compound  symmetry  theory  A^U
Co2(ScO4)Cl  P21/m  ML-r2SCAN+U  2.65